Surrogate-model predictions for possibly hypothetical materials (not calculations):

ML-r2SCAN run on Sr dissolved in Mo at 550 K finished: free energy of segregation to grain boundaries = -2.24 eV
ML-r2SCAN run on Th2BiTe (space group P4/mmm), Bi and Te on each other's sites, charge: 0 finished: energy to exchange two nearby atoms = -0.07 eV
ML-r2SCAN+rVV10 run on stack of two ZrTeSe monolayers (remark: this method failed a lab check) finished: work of separation = 0.295 J/m²
ML-HSE06 + SOC run on interface of In0.25Al0.25Ga0.5As with In0.6875Al0.3125As, pseudomorphic on GaAs(001) (remark: this method failed a lab check) finished: hole barrier from the first layer into the second = -0.11 eV
ML-HSE06 + SOC run on interface of In0.875Ga0.125As0.8125P0.1875 with In0.5Al0.5As, pseudomorphic on InAs0.75P0.25(001) (remark: this method failed a lab check) finished: hole barrier from the first layer into the second = 0.11 eV
ML-r2SCAN+U run on FrAt2O(PO4)2 (space group C2) finished: formation energy = -1.66 eV per atom
an ML model of a dielectric-dependent hybrid + SOC run on interface of β-AlGaO3 with β-Al1.5In0.5O3, pseudomorphic on β-Ga2O3(010) (remark: this method failed a lab check) finished: hole barrier from the first layer into the second = 0.24 eV
ML-r2SCAN run on Ca3Ti/a-Al2O3 interface (remark: a learned potential made the glass; this method failed a lab check) finished: effective work function = 3.29 eV
ML-HSE06 + SOC run on interface of Zn0.3125Mg0.6875Te with CdTe, pseudomorphic on CdTe(110) (remark: this method failed a lab check) finished: hole barrier from the first layer into the second = -0.40 eV
ML-r2SCAN+rVV10 run on orthorhombic Cu3 Lu2 Y3 (130) surface (space group Cmcm) finished: surface energy = 1.31 J/m²
ML-r2SCAN run on hexagonal Cu1 Tl1 Y1 (space group P-62m) finished: shear modulus = 43.0 GPa
ML-HSE06 run on monoclinic O15 P5 Sb1 (10-1) surface (space group P21/m), from the bulk band edges finished: ionization energy = 10.55 eV
ML-r2SCAN+rVV10 run on hexagonal CdSe(11-20) covered by bcc W(111) (remark: this method failed a lab check) finished: work of separation = 2.10 J/m²
ML-r2SCAN run on monoclinic Ba1 Ge3 Hf1 O9 (space group C2/c) finished: electron effective mass = 0.46 electron masses
ML-r2SCAN run on a-Si22Sr15.1La1.5O61.4 (remark: a learned potential made the glass) finished: predicted gap with tail states = 4.34 eV
ML-r2SCAN run on hexagonal As3 Ba1 La3 S1 (space group P6322) finished: formation energy = -1.89 eV per atom
ML-r2SCAN run on a-SiC0.395N0.93 (2.938 g/cm3) (remark: a learned potential made the glass) finished: static dielectric constant = 9.5
ML-r2SCAN run on orthorhombic O6 Pt1 Sn2 (space group Immm) finished: formation energy = -1.40 eV per atom
ML-r2SCAN+rVV10 with HSE06 band edges run on TiCoSb(110) with a Te2SO7(010) overlayer finished: valence offset (film less substrate) = -3.37 eV
ML-r2SCAN run on amorphous SiO2/HfO2 with an oxide layer of 75% Ge and 25% Sr (remark: a learned potential made the glass; this method failed a lab check; the HfO2 is largely crystalline) finished: threshold shift = -0.407 V
an ML model of a dielectric-dependent hybrid + SOC run on interface of LaScO3 with Ba0.5Ca0.5HfO3, pseudomorphic on NaNbO3(001) (remark: this method failed a lab check) finished: electron barrier from the first layer into the second = -0.85 eV
ML-r2SCAN run on Nb (space group Im-3m), dilute Pd solute finished: heat of solution from its element = -0.89 eV
ML-r2SCAN run on ScPd on β-Ga2O3(100) finished: interface energy = -3.83 J/m²
ML-r2SCAN+rVV10 run on tetragonal Ba1 La1 Sn1 Te2 Y1 (113) surface (space group P4mm) finished: surface energy = 0.64 J/m²
ML-r2SCAN+rVV10 run on 6H SiC(10-10) covered by VN(100), coincidence cell 3 (remark: this method failed a lab check) finished: work of separation = 2.42 J/m²
ML-r2SCAN run on monoclinic Li8 P2 Te1 (space group Cc) finished: predicted band gap = 2.18 eV
ML-r2SCAN run on trigonal As10 In2 La3 Zr5 (space group P3m1) finished: bulk modulus = 82 GPa
ML-r2SCAN run on cubic ruthenium (Ru) (space group Im-3m), (100)-oriented surface finished: surface energy = 3.07 J/m²
ML-r2SCAN run on amorphous germanium-antimony-tellurium-selenium (44 at.% Ge, 12 at.% Sb, 29 at.% Te and 15 at.% Se) (remark: a learned potential made the glass) finished: static dielectric constant = 30.0
ML-r2SCAN+rVV10 with HSE06 band edges run on Ir(111) on Y2O3(110) (bixbyite structure) finished: electron barrier = 2.86 eV
ML-r2SCAN+rVV10 run on stack of two TiNbSe4 monolayers (remark: this method failed a lab check) finished: work of separation = 0.356 J/m²
ML-r2SCAN run on orthorhombic As1 Nb1 P1 (001) surface (space group Pnma) finished: surface energy = 1.22 J/m²